tetragonal AgCd2GaS4 in No. 121, substitutional In on the Cd site / ML-r2SCAN with HSE06 band edges (remark: further charges may be stable) / transition level above valence band (+1/0) 2.08 eV
tetragonal TbBi2O4Br in No. 123, substitutional Sn on the Bi site / ML-HSE06 (remark: further charges may be stable; 4f levels left out) / transition level above valence band (+1/0) 1.20 eV